{"formula": "Nb2WIn2", "sg": "P4/mbm", "xc": "ML-r2SCAN", "density [g/cm³]": 10.4}